formula, space group, functional, density [g/cm³]
tetragonal CaNiGa5, P4/mmm, ML-r2SCAN, 6.10